ML-r2SCAN predicts that W3Nb5 [Cmmm] has an absorption of a small sphere in water (400 to 700 nm) of 12 μm²/μm³.
ML-r2SCAN predicts that Mg4RhPt2Au [R-3m] has an absorption of a small sphere in water (400 to 700 nm) of 22 μm²/μm³.
ML-r2SCAN gives AlZn2Pd5 [Pbam] an absorption of a small sphere in water (400 to 700 nm) of 20 μm²/μm³.
ML-r2SCAN predicts that Sb2As4P3Ru6Pt3 [Pnma] has an absorption of a small sphere in water (400 to 700 nm) of 10 μm²/μm³.
ML-r2SCAN predicts that Ru2LaSiAs [I4mm] has an absorption of a small sphere in water (400 to 700 nm) of 14 μm²/μm³.
ML-r2SCAN predicts that MgPtPd [P-62m] has an absorption of a small sphere in water (400 to 700 nm) of 18 μm²/μm³.
ML-r2SCAN gives Co2Fe3Au8 [Cmmm] an absorption of a small sphere in water (400 to 700 nm) of 18 μm²/μm³.
ML-r2SCAN gives Ga3W2 [P-3m1] an absorption of a small sphere in water (400 to 700 nm) of 12 μm²/μm³.
ML-r2SCAN predicts that Nb5Ti [C2/m] has an absorption of a small sphere in water (400 to 700 nm) of 14 μm²/μm³.
ML-r2SCAN+rVV10 predicts that In3P2 [R-3m] has an absorption of a small sphere in water (400 to 700 nm) of 9 μm²/μm³.
ML-r2SCAN gives Sc3La9TeS3 [P2_1/m] an absorption of a small sphere in water (400 to 700 nm) of 26 μm²/μm³.
ML-r2SCAN predicts that Zn2Co2Sr3 [C2/m] has an absorption of a small sphere in water (400 to 700 nm) of 25 μm²/μm³.